Output of a DFT surrogate for known or invented materials (not calculations):

ML-r2SCAN+rVV10 predicts that mercury indium telluride (HgInTe2) (R-3m, #166) has a free-carrier plasma frequency of 5.35 eV.
ML-r2SCAN with HSE06 band edges gives N on O's site in Mg2ZnO3 (Cmc21) (in the growth that favours it most) (remark: further charges may be stable) a midgap formation energy of 3.07 eV.
ML-r2SCAN predicts that lithium manganese arsenide (LiMnAs) (P4/nmm, #129) has an ε_elec from r2SCAN of 9.1.
ML-r2SCAN and r2SCAN+rVV10 gives InSiPS (P1, #1) a low-frequency dielectric constant of 18.2.